Ga$_{0.57}$Si$_{0.25}$Zr$_{0.18}$O$_{1.715}$ glass / ML-r²SCAN+rVV10 (remark: a learned potential made the glass) / energy of formation ΔE$_f$: -2.55 eV per atom
Ge$_{0.44}$Mg$_{0.3}$Ti$_{0.26}$O$_{1.7}$ glass / ML-r²SCAN+rVV10 (remark: a learned potential made the glass) / energy of formation ΔE$_f$: -2.48 eV per atom
WAlO$_x$N$_y$ glass (W:Al = 60:40, O:N = 61:39) / ML-r²SCAN+rVV10 (remark: a learned potential made the glass) / energy of formation ΔE$_f$: -1.89 eV per atom
W$_{0.16}$B$_{0.24}$P$_{0.6}$ glass / ML-r2SCAN (remark: a learned potential made the glass) / energy of formation ΔE$_f$: -0.07 eV per atom
amorphous ZrPbTiOx (Zr:Pb:Ti = 54:23:23) / ML-r²SCAN+rVV10 (remark: a learned potential made the glass) / energy of formation ΔE$_f$: -3.19 eV per atom
amorphous Y59Ba34Ca7 oxide / ML-r²SCAN+rVV10 (remark: a learned potential made the glass) / energy of formation ΔE$_f$: -3.46 eV per atom
glassy Fe$_{0.42}$Co$_{0.39}$B$_{0.19}$ / ML-r2SCAN (remark: a learned potential made the glass) / energy of formation ΔE$_f$: 0.02 eV per atom
Al$_{0.46}$Hf$_{0.45}$Nb$_{0.09}$O$_{1.815}$ glass / ML-r²SCAN+rVV10 (remark: a learned potential made the glass) / energy of formation ΔE$_f$: -3.42 eV per atom
amorphous Hf57La17Nb16Al10 oxide / ML-r²SCAN+rVV10 (remark: a learned potential made the glass) / energy of formation ΔE$_f$: -3.56 eV per atom
Ti$_{0.66}$N$_{0.15}$H$_{0.19}$ glass (ρ = 2.219 g/cm³) / ML-r²SCAN+rVV10 (remark: a learned potential made the glass) / energy of formation ΔE$_f$: -0.63 eV per atom
SiH glass (atomic ratio Si:H = 75:25, ρ = 1.854 g/cm³) / ML-r²SCAN+rVV10 (remark: a learned potential made the glass) / energy of formation ΔE$_f$: 0.23 eV per atom
Si$_{0.07}$Te$_{0.46}$S$_{0.47}$ glass / ML-r²SCAN+rVV10 (remark: a learned potential made the glass) / energy of formation ΔE$_f$: -0.04 eV per atom
amorphous B60N40 at 2.589 g/cm³ / ML-r²SCAN+rVV10 (remark: a learned potential made the glass) / energy of formation ΔE$_f$: -0.66 eV per atom
B$_{0.63}$Si$_{0.31}$Al$_{0.06}$O$_{1.655}$ glass / ML-r²SCAN+rVV10 (remark: a learned potential made the glass) / energy of formation ΔE$_f$: -2.71 eV per atom
Hf$_{0.94}$W$_{0.06}$O$_{2.06}$ glass / ML-r²SCAN+rVV10 (remark: a learned potential made the glass) / energy of formation ΔE$_f$: -3.60 eV per atom
amorphous Ge21Sn13Se66 / ML-r²SCAN+rVV10 (remark: a learned potential made the glass) / energy of formation ΔE$_f$: -0.23 eV per atom
glassy Ni (ρ = 2.484 g/cm³) / ML-r²SCAN+rVV10 (remark: a learned potential made the glass) / energy of formation ΔE$_f$: 0.23 eV per atom
glassy Fe$_{0.46}$Co$_{0.4}$Ti$_{0.08}$Zr$_{0.06}$ / ML-r2SCAN (remark: a learned potential made the glass) / energy of formation ΔE$_f$: 0.01 eV per atom
Si$_{0.46}$Bi$_{0.35}$Hf$_{0.19}$O$_{1.825}$ glass / ML-r²SCAN+rVV10 (remark: a learned potential made the glass) / energy of formation ΔE$_f$: -2.61 eV per atom
amorphous In48H52 at 1.820 g/cm³ / ML-r²SCAN+rVV10 (remark: a learned potential made the glass) / energy of formation ΔE$_f$: 0.03 eV per atom
Sn$_{0.5}$In$_{0.29}$Ga$_{0.13}$Al$_{0.08}$O$_{1.75}$ glass / ML-r²SCAN+rVV10 (remark: a learned potential made the glass) / energy of formation ΔE$_f$: -1.89 eV per atom
W$_{0.83}$Al$_{0.17}$O$_{2.745}$ glass / ML-r²SCAN+rVV10 (remark: a learned potential made the glass) / energy of formation ΔE$_f$: -2.34 eV per atom
glassy Mo$_{0.67}$Co$_{0.23}$La$_{0.1}$ / ML-r2SCAN (remark: a learned potential made the glass) / energy of formation ΔE$_f$: 0.33 eV per atom
Sn$_{0.25}$Al$_{0.07}$Ge$_{0.09}$Se$_{0.59}$ glass / ML-r²SCAN+rVV10 (remark: a learned potential made the glass) / energy of formation ΔE$_f$: -0.37 eV per atom